Machine-learning estimates, not calculations

w-aluminium nitride, carbon–hafnium defect pair (C_Al–Hf_Al) by ML-estimated HSE06 → binding energy (positive if they attract) (C_Al(-3) + Hf_Al(-1) → C_Al–Hf_Al(-4)) 2.67 eV